compound; space group; method; result
BeAl4As4Te; Imm2, no. 44; ML-HSE06 hybrid DFT; clamped-ion dielectric permittivity ε(∞) 8.1
Sr3CdSe4; I4/mmm, no. 139; ML-r2SCAN meta-GGA; electronic contribution to the dielectric constant from r2SCAN 5.78
BaSnGeO5; C2/c, no. 15; ML-r2SCAN+U and HSE06; clamped-ion dielectric permittivity ε(∞) 3.43
Ca2B5O9Cl·H2O; P1, no. 1; ML-HSE06, on the structure from r2SCAN; clamped-ion dielectric permittivity ε(∞) 2.72
BaTiTa2O8; Cmmm; ML-r2SCAN meta-GGA; electronic contribution to the dielectric constant from r2SCAN 5.25
BaTm2MgO5; Pm, no. 6; ML-HSE06 hybrid DFT; clamped-ion dielectric permittivity ε(∞) 3.72
aluminum carbide (Al4C3); R-3c, no. 167; ML-r2SCAN meta-GGA; electronic contribution to the dielectric constant from r2SCAN 7.48
lithium tungstate (Li2WO4); C2/m, no. 12; ML-r2SCANh; clamped-ion dielectric permittivity ε(∞) 3.41
zinc tin nitride (ZnSnN2); P21/m, no. 11; ML-r2SCAN meta-GGA; electronic contribution to the dielectric constant from r2SCAN 7.59
Na7TiSi8B48; P1; ML-r2SCAN meta-GGA; electronic contribution to the dielectric constant from r2SCAN 8.6
Cd2Sn8PtO20; P1; ML-HSE06 hybrid DFT; clamped-ion dielectric permittivity ε(∞) 4.25
La2Sc2Te2As6O25; P-1, no. 2; ML-r2SCAN meta-GGA; electronic contribution to the dielectric constant from r2SCAN 3.54
LaAuO; P4/nmm; ML-HSE06 hybrid DFT; clamped-ion dielectric permittivity ε(∞) 12.2
Li4TlBiO6; P2/c; ML-HSE06, on the structure from r2SCAN; ion-clamped dielectric constant from the HSE06 hybrid functional 4.15
Ag2HgZrO4; I-4; ML-r2SCAN meta-GGA; clamped-ion dielectric permittivity ε(∞) 5.73
Tl2Fe2Cl7; P3m1; ML-r2SCAN+U+rVV10 and HSE06; clamped-ion dielectric permittivity ε(∞) 3.65
AgCoCrF6; P-31c, no. 163; ML-HSE06 hybrid DFT; clamped-ion dielectric permittivity ε(∞) 2.41
KTmTeS; R-3m, no. 166; ML-HSE06 hybrid DFT; clamped-ion dielectric permittivity ε(∞) 5.23
BaSi2PdPbS5; Cc, no. 9; ML-r2SCAN meta-GGA; electronic contribution to the dielectric constant from r2SCAN 6.91
aluminum molybdate (Al2Mo3O12); R-3, no. 148; ML-r2SCAN meta-GGA; electronic contribution to the dielectric constant from r2SCAN 2.99
SrCl2·2H2O; C2/c, no. 15; ML-HSE06 hybrid DFT; clamped-ion dielectric permittivity ε(∞) 2.60
Sr2LaSbO6; R-3, no. 148; ML-HSE06 hybrid DFT; clamped-ion dielectric permittivity ε(∞) 3.59
Cd3GeO5; P4/nmm; ML-r2SCAN meta-GGA; electronic contribution to the dielectric constant from r2SCAN 4.38
CuInSiS4; Pa-3, no. 205; ML-r2SCAN and r2SCAN+rVV10; clamped-ion dielectric permittivity ε(∞) 6.52
Ti3SnO8; Cmmm, no. 65; ML-PBE0; clamped-ion dielectric permittivity ε(∞) 5.36
LaAl2Cu4BO8; I-4; ML-r2SCAN meta-GGA; clamped-ion dielectric permittivity ε(∞) 4.77
Ga2Se5; C2/m, no. 12; ML-HSE06 hybrid DFT; clamped-ion dielectric permittivity ε(∞) 8.7
Hf2TiSiO8; I-4, no. 82; ML-r2SCANh; clamped-ion dielectric permittivity ε(∞) 4.45
KLi2Sb3As2S12; P1, no. 1; ML-r2SCAN meta-GGA; electronic contribution to the dielectric constant from r2SCAN 6.09
Zn2Fe3GaO8; R-3m, no. 166; ML-HSE06 hybrid DFT; clamped-ion dielectric permittivity ε(∞) 4.44
ZrCd6Te2Se6; Fm-3m; ML-r2SCAN meta-GGA; clamped-ion dielectric permittivity ε(∞) 10.7
ZnAl2Se2Te2; Cc; ML-r2SCAN meta-GGA; clamped-ion dielectric permittivity ε(∞) 6.53